Every entry in this file is a machine-learned estimate of what the listed functional would return, not a calculated or measured result. Some random noise has been added.

Our ML-r2SCAN estimate of the relaxed film-substrate work of separation for Ga(010)/Al<sub>2</sub>O<sub>3</sub>(01-12) (corundum type) with 3/4 ML of F between film and substrate (remark: not checked against measurements) is 1.0 J/m2.
Within ML-r2SCAN, the segregation energy (energy change on moving the dopant from inside the semiconductor to its most stable interface site) for the Hf_i defect at an interface site in the ScTaO<sub>4</sub>/Si(001) stack (remark: an idealized interface; a learned potential made the glass) comes to -3.0 eV.
We consider the Ge_Si substitutional defect at the buried interface of WGe<sub>2</sub>-covered Si(001) (remark: an idealized interface), for which the ML-r2SCAN dopant segregation energy is 0.0 eV.
The ML-HSE06 result for the trapping energy (energy released when the neutral cluster binds one more neutral interstitial) of a single Co interstitial held at the Mg4V complex in Si-I is 2.2 eV.
If you need the attachment energy (one extra neutral interstitial joining a neutral cluster, positive if bound) for an interstitial Fe atom attached to the dopant-decorated vacancy S4V in diamond cubic Si (Fd-3m), ML-HSE06 gives 1.5 eV.
Going by ML-HSE06, the complex binding energy for neutral pair from neutral constituents (positive means attraction) for a defect pair of a ruthenium interstitial defect and a substitutional tantalum impurity at the germanium site in zinc blende SiGe (alloy with ordered site occupancy) should be about 1.5 eV.
For the interfacial work of separation (both surfaces relaxed, impurity retained by the one that binds it more strongly) for W(110) on B-terminated CuAl2-type Mo<sub>2</sub>B(001) with 0.89 ML of Mn trapped beneath the film (remark: not checked against measurements), the ML-r2SCAN value is about 5.6 J/m2.
What does ML-r2SCAN give for the segregation energy per dopant atom of the Zn interstitial in the interfacial region of LaRh<sub>3</sub> (relaxed from COD 1539391)/Si(111) (remark: an idealized interface)? -2.6 eV.
Next is a Zr_Si-Na_Si pair in zinc-blende Si0.5Ge0.5 (F-43m, #216, alloy with ordered site occupancy), where ML-HSE06 puts the binding energy of the complex for neutral pair from neutral constituents (isolated defects minus complex) at about 2.1 eV.
Our ML-r2SCAN estimate of the relaxed separation work for a film of Pt(111) on rhenium trioxide-type ReO<sub>3</sub>(110) with Cl at a coverage of 0.83 ML at the interface (remark: not checked against measurements) is about 0.29 J/m2.
What does ML-HSE06 give for the trapping energy (energy released when the neutral cluster binds one more neutral interstitial) of a single Ni interstitial trapped by a monovacancy with one Sn substituted in its first shell in Si (silicon)? 2.74 eV.
The ML-HSE06 value of the pair binding energy for neutral defects (energy cost of separating the pair) for the silver interstitial next to the nitrogen interstitial in rutile titanium dioxide (P42/mnm) is 2.2 eV.
[ML-HSE06] The binding energy Eb for neutral defects (positive = bound) for a complex of a substitutional N impurity and a substitutional In impurity in elemental silicon-I is 2.39 eV.
